Machine-learning estimates, not calculations

{"compound": "ZrO2", "space_group": "P42/nmc", "system": "Sb migration by the interstitial mechanism, tetragonal, charge -1", "method": "ML-HSE06", "long-range migration barrier [eV]": 0.95}
{"compound": "TiN", "space_group": "Fm-3m", "system": "I_Ti + V_Ti complex, rock-salt", "method": "ML-predicted r2SCAN", "long-range migration barrier [eV]": 4.26}
{"compound": "GeO2", "space_group": "P42/mnm", "system": "Al atom at an interstitial site, q = +1, rutile", "method": "ML-estimated r2SCAN", "kinetic barrier to long-range diffusion [eV]": 1.67}
{"compound": "Y2O3", "system": "N_i in the +3 charge state, bixbyite", "method": "ML-estimated r2SCAN", "migration enthalpy [eV]": 0.93}